{"compound": "tetragonal As1 Ge2 Pd8", "space_group": "#123", "method": "ML-r2SCAN meta-GGA", "shear elastic modulus [GPa]": 56}